Estimated by a model fitted to DFT

a cubic PbTiO3(110)/cubic AgBr(100) stack was studied in estimated r2SCAN+rVV10, where its work of separation W_sep equals 0.48 J/m2.

Within estimated r2SCAN+rVV10, a fcc Pt(100)/wurtzite CuI(10-10) stack (remark: this method failed a lab check: work of separation) is found to have a work of separation W_sep of 1.75 J/m2.

a half-Heusler YPtSb(110)/tetragonal CuGaSe2(110) stack was studied in estimated r2SCAN+rVV10, where its work of separation W_sep equals 1.13 J/m2.

a hexagonal NbB2(10-11)/cubic BaF2(110) stack was studied in estimated r2SCAN+rVV10 (remark: this method failed a lab check: work of separation), where its work of separation W_sep equals 0.87 J/m2.

a cubic LiZn(100)/orthorhombic CaNb2O4(100) stack was studied in estimated r2SCAN+rVV10 (remark: this method failed a lab check: work of separation), where its work of separation W_sep equals 1.25 J/m2.

a rhombohedral Y6WO12(10-11)/rhombohedral KNdS2(10-11) stack was studied in estimated r2SCAN+rVV10, where its work of separation W_sep equals 1.1 J/m2.

Within estimated r2SCAN+rVV10, Fm-3m Ir2P(110) on Cmce CoGe2(110) is found to have a work of separation W_sep of 3.42 J/m2.

a 413 MAX phase AlTi4N3(0001)/bcc Mo(110) stack was studied in estimated r2SCAN+rVV10, where its work of separation W_sep equals 5.7 J/m2.

Within estimated r2SCAN+rVV10, a bcc Cr(110)/tetragonal TiGa3(112) stack is found to have a work of separation W_sep of 3.43 J/m2.

Within estimated r2SCAN+rVV10, an α2-Ti3Al(0001)/monoclinic Nb2O5(100) stack (remark: this method failed a lab check: work of separation) is found to have a work of separation W_sep of 3.78 J/m2.

Within estimated r2SCAN+rVV10, a cubic CoSi(111)/hexagonal LiPd(0001) stack is found to have a work of separation W_sep of 3.07 J/m2.

a cubic ZrC(100)/hexagonal Tc(0001) stack was studied in estimated r2SCAN+rVV10, where its work of separation W_sep equals 3.39 J/m2.

Within estimated r2SCAN+rVV10, a trigonal Nd2O2Se(0001)/orthorhombic YCuS2(001) stack is found to have a work of separation W_sep of 0.67 J/m2.

Within estimated r2SCAN+rVV10, Al3Sc(111) in contact with Zr-terminated Zr2SnC(0001) (211 MAX structure) (remark: this method has passed no lab check, and failed one on pairs that react) is found to have a work of separation W_sep of 3.26 J/m2.

Within estimated r2SCAN+rVV10, Im-3m Fe(100) on I4/mmm In(101) is found to have a work of separation W_sep of 2.68 J/m2.

a hexagonal CuS(0001)/trigonal Li2ZrF6(10-11) stack was studied in estimated r2SCAN+rVV10 (remark: this method failed a lab check: work of separation), where its work of separation W_sep equals 0.29 J/m2.